Surrogate-model predictions

Calculations on cubic Co2MnSi (110) with an orthorhombic RuB2 (110) overlayer with ML-estimated r2SCAN+rVV10 yield an ideal work of separation of 4.22 J/m^2.
Calculations on tetragonal ZnF2 (110) with a monoclinic NbTe2 (10-1) overlayer with ML-estimated r2SCAN+rVV10 (remark: this method failed a lab check: work of separation) yield an ideal work of separation of 0.28 J/m^2.
Calculations on HfSi2 (101) (C49 structure) with a Nb (110) overlayer with ML-estimated r2SCAN+rVV10 (remark: this method has passed no lab check, and failed one on pairs that react) yield an ideal work of separation of 3.86 J/m^2.
With ML-estimated r2SCAN+rVV10, we obtain for rhombohedral BaSnF6 (01-12) with an orthorhombic CaTi2O4 (001) overlayer (remark: this method failed a lab check: work of separation) an ideal work of separation of 2.21 J/m^2.
With ML-estimated r2SCAN+rVV10, we obtain for cubic KMgF3 (100) with an orthorhombic AlInN2 (100) [wurtzite (11-20)] overlayer an ideal work of separation of 1.44 J/m^2.
Calculations on tetragonal BiOF (001) with a trigonal Se (10-10) overlayer with ML-estimated r2SCAN+rVV10 yield an ideal work of separation of 0.26 J/m^2.
Calculations on P4/mmm FeNi(101) on P63/mmc Dy(0001) with ML-estimated r2SCAN+rVV10 yield an ideal work of separation of 3.39 J/m^2.
With ML-estimated r2SCAN+rVV10, we obtain for I4/mcm Hf2Si(101) on Pbam Ru5Si3(100) an ideal work of separation of 4.98 J/m^2.
Calculations on cubic HfRu (111) with a tetragonal CuMnAs (001) overlayer with ML-estimated r2SCAN+rVV10 yield an ideal work of separation of 3.84 J/m^2.
With ML-estimated r2SCAN+rVV10, we obtain for tetragonal K2PdCl4 (100) with a hexagonal Tc (0001) overlayer (remark: this method failed a lab check: work of separation) an ideal work of separation of 0.8 J/m^2.
With ML-estimated r2SCAN+rVV10, we obtain for tetragonal HfSiO4 (100) with a monoclinic ZnWO4 (110) overlayer an ideal work of separation of 0.84 J/m^2.
Calculations on Pb(001) on LaGaO3(120) (orthorhombic perovskite structure) with ML-estimated r2SCAN+rVV10 (remark: this method failed a lab check: a work of adhesion's change between two substrates) yield an ideal work of separation of 0.53 J/m^2.